# Estimates from a network trained on simulations (not calculations)

The (10-1) surface of ErO(OH) (P21/m) (from the bulk band edges) was studied in ML-HSE (remark: 4f levels left out), where its valence band maximum below the vacuum level equals 6.45 eV.
Within ML-r²SCAN, monoclinic Al₉Ba₄Mn₄Pd₂ (P2) is found to have a bulk modulus B0 of 50.6 GPa.
Within ML-r²SCAN, the (0001) surface of hexagonal Be₃N₆Ti₄ (P-6m2) is found to have a ΔE_ads(CO) at the r²SCAN level of -1.31 eV.
R-3m PtCoO2(01-12) on Pnma YF3(010) was studied in ML-r2SCAN+rVV10 with HSE06 band edges (remark: this method failed a lab check), where its φBn equals 4.47 eV.